Surrogate-model predictions

hexagonal Tm(10-10) on top of hexagonal Nb2AlC(0001) | estimated r2SCAN+rVV10 | separation work: 3.48 J/m²
Pnnm CrB4(101) on Pm-3m Ni3Ge(100) | estimated r2SCAN+rVV10 | separation work: 4.75 J/m²